A fitted model's guesses for known or invented materials.

We ran ML-r2SCAN with HSE06 band edges on the VNi3/AlGaN2(000-1) interface (remark: this method failed a lab check) and found that its electron Schottky barrier is 2.01 eV. We ran ML-r2SCAN with HSE06 band edges on the GdB2/Ge(111) interface (remark: this method failed a lab check; 4f levels left out) and found that its electron Schottky barrier is 0.46 eV. We ran ML-r2SCAN with HSE06 band edges on the C49-TiSi2/AlGaN2(0001) interface (remark: this method failed a lab check) and found that its electron Schottky barrier is 1.27 eV. We ran ML-r2SCAN with HSE06 band edges on the TiB2/Si(001) interface, with F segregation (remark: this method failed a lab check) and found that its electron Schottky barrier is 0.45 eV.